Machine-learning estimates, not calculations

Calculations on Ta₃N₅(001) with a NdMg₂(110) overlayer with surrogate r2SCAN+rVV10 (remark: this method failed a lab check: work of separation) yield a work of separation of 2.6 J/m². Calculations on Ba(110) on MgB-ended MgB2(10−14) (aluminium diboride structure) with surrogate r2SCAN+rVV10 (remark: this method has passed no lab check, and failed one on pairs that react) yield a work of separation of 1.6 J/m². With surrogate r2SCAN+rVV10, we obtain for I-42d CuAlSe2(110) on P4mm BaTiO3(110) a work of separation of 1.4 J/m². Calculations on Fm-3m BaO(100) on F-43m AlSb(100) with surrogate r2SCAN+rVV10 yield a work of separation of 1.1 J/m². Calculations on Os(0001) on ZnF2(100) (rutile structure) with surrogate r2SCAN+rVV10 (remark: this method has passed no lab check, and failed one on pairs that react) yield a work of separation of 0.9 J/m². With surrogate r2SCAN+rVV10, we obtain for RbCaF₃(110) with a LaMg₂(100) overlayer (remark: this method failed a lab check: work of separation) a work of separation of 0.8 J/m². With surrogate r2SCAN+rVV10, we obtain for P63/mmc Ta4AlC3(0001) on Pm-3m NdZn(110) a work of separation of 3.2 J/m². Calculations on HfGeO₄(112) with a Pr₂O₂Te(101) overlayer with surrogate r2SCAN+rVV10 yield a work of separation of 1.2 J/m². Calculations on ZnTe(111)B with a TiB₂(101̄1) overlayer with surrogate r2SCAN+rVV10 (remark: this method failed a lab check: work of separation) yield a work of separation of 1 J/m². With surrogate r2SCAN+rVV10, we obtain for the Zr-ended aluminium diboride-type ZrB₂(0001)–Nb(110) interface (remark: this method has passed no lab check, and failed one on pairs that react) a work of separation of 4.3 J/m². Calculations on LaSe(100) with a NiGe(001) overlayer with surrogate r2SCAN+rVV10 yield a work of separation of 1.6 J/m². With surrogate r2SCAN+rVV10, we obtain for P63/mmc Ta2GaC(0001) on F-43m GaP(110) (remark: this method failed a lab check: work of separation) a work of separation of 3.3 J/m².